Estimates, from a fitted model

# ML-estimated highest Γ-point phonon frequency [cm⁻¹]; ML-estimated Debye characteristic temperature [K]
V2Mn3S8 (P-3m1): 414 299
Nd2H2SeO3: 2174 302
Al1.5OSc0.5 (I41/amd): 518 593
Mn2Er3As7O24: 925 387
SnHF: 1662 200
DyRu2Ge1.82Al0.18: 340 297
MnPb3Sb2O9: 708 306
Bi2Li3Cl9 (P-3m1): 340 193
AgYSe2 (I-42d): 201 215
Zn2C: 438 506
SnHfO3: 669 274
PdIr2RbK: 290 153
Pb2MoCl8: 370 157
La3AlO6: 722 402
SiPPd: 497 400
Zn0.8Mn0.2Se: 238 251